Estimated by a model fitted to DFT

Formula	Space group	System	Functional	Remark	Result
beta-Ga2O3	-	substitutional Li on the Ga site in the first coordination shell of the La-on-Ga substitution	surrogate HSE06	-	binding energy (Fermi level at the host's own trapped hole's level) 0.9 eV
wurtzite ZnO	P63mc	nearest-neighbour configuration of one B atom in place of a host Zn atom and Li at a site normally held by Zn	ML-HSE06	-	pair binding energy (B_Zn(+1) + Li_Zn(-1) → B_Zn–Li_Zn(0)) 0.63 eV
cubic Y2O3	-	extra, interstitial H atom beside C in place of one O atom	ML-predicted HSE06	shallow levels aren't counted	(+3/+1) level measured from the valence band maximum 2.91 eV
zinc-blende ZnSe	-	interstitially diffusing Be carrying total charge 0	estimated HSE06	-	energy barrier for diffusion (excluding formation) 0.76 eV
3C-SiC	-	1NN complex of one Fe atom in an interstitial position with a single H interstitial	ML-predicted HSE06	-	neutral complex dissociation energy 2.05 eV
Sc2O3	-	W_i in charge state 0, bixbyite	estimated r2SCAN	-	hopping barrier for long-range diffusion 2.11 eV
alpha-Al2O3	R-3c	substitutional Li on the Al site paired with Sn occupying one Al site at nearest-neighbour distance	ML-predicted HSE06	-	binding energy (positive if they attract) (Li_Al(-2) + Sn_Al(+1) → Li_Al–Sn_Al(-1)) 1.2 eV
bixbyite In2O3	-	Be-on-In substitution and a single Fe atom replacing In side by side	ML-predicted HSE06	-	complex binding energy, Be_In(0) + Fe_In(0) → Be_In–Fe_In(0) 0.31 eV
monoclinic HfO2	P21/c	single Cu interstitial next to one Te atom in place of a host O atom	ML-estimated HSE06	-	binding energy associated with Te_O(+4) + Cu_i(+2) → Te_O–Cu_i(+6) -1.25 eV
ZrO2	-	interstitial Ru atoms in the +3 charge state, monoclinic	ML-predicted r2SCAN	-	kinetic barrier to long-range diffusion 3.21 eV
rutile TiO2	-	copper at a titanium site next to substitutional molybdenum on the titanium sublattice	surrogate HSE06	shallow levels aren't counted	(+1/0) level measured from the valence band maximum 1.09 eV
In0.5Ga0.5As, with In and Ga in alternate (001) planes (the real alloy is mostly random)	-	La_Ga-V_In complex	estimated HSE06	-	binding energy of the pair in charge state -2 0.47 eV